Machine-learning estimates, not calculations

Formula; Space group; System; Method; Result
silicon; -; Pd in place of one Si atom paired with a C_i interstitial; ML-predicted HSE06; binding energy for all-neutral constituents 1.6 eV
wurtzite AlN; P63mc; W occupying one Al site and Zn occupying one Al site side by side; ML-predicted HSE06; binding energy for W_Al(+3) + Zn_Al(-1) → W_Al–Zn_Al(+2) 1.54 eV
wurtzite GaN; -; Se on N's site next to a vacancy of Ga; ML-HSE06; binding energy at E_F = mid-gap 2.73 eV
monoclinic ZrO2; -; substitutional Sb on the Zr site paired with Be on the Zr sublattice at nearest-neighbour distance; estimated HSE06; E_B (neutral) 2.9 eV
4H-SiC; -; Te atom occupying a Si site next to interstitial C; surrogate HSE06; binding energy (positive if they attract) (Te_Si(+2) + C_i(+1) → Te_Si–C_i(+3)) -1.39 eV
zinc-blende GaP; -; Ag on Ga's site next to In on Ga's site; ML-HSE06; energy gain upon Ag_Ga(0) + In_Ga(0) → Ag_Ga–In_Ga(0) 0.05 eV
polar orthorhombic HfO2; -; Mn-on-Hf substitution directly beside Na substituting for Hf; estimated HSE06; binding energy (positive if they attract) (Mn_Hf(-1) + Na_Hf(-3) → Mn_Hf–Na_Hf(-4)) -0.21 eV
α-Al2O3; -; Y replacing an Al atom beside Sn substituting for Al; ML-estimated HSE06; energy lowering upon pairing, Sn_Al(-1) + Y_Al(0) → Sn_Al–Y_Al(-1) 0.31 eV
α-quartz GeO2; -; nearest-neighbor pair of Nb replacing a Ge atom and Hf on the Ge site; surrogate HSE06; neutral binding energy 0.27 eV
InGaZnO4; P2/m; substitutional boron on the zinc sublattice next to substitutional hafnium on the gallium sublattice, an ordered alloy; ML-HSE06; binding energy (Fermi level at the valence band's top) -0.04 eV
beta-Si3N4; -; C on the Si sublattice directly beside Zr at a site normally held by Si; ML-estimated HSE06; binding energy (positive if they attract) (C_Si(-2) + Zr_Si(-2) → C_Si–Zr_Si(-4)) 1.23 eV
Ge-I; -; one Si atom in place of a host Ge atom as a nearest neighbour of an interstitial Be atom; ML-HSE06; charge-conserving binding energy for Si_Ge(0) + Be_i(+2) → Si_Ge–Be_i(+2) -0.03 eV